At the ML-r2SCAN level, Ca4Au7Ge2 (R-3m, No. 166) shows a highest plasma frequency of 4.35 eV.